{"formula": "rhombohedral Ga4Ac6O15", "sg": "R3, no. 146", "xc": "ML-r²SCAN", "static dielectric constant κ": 28}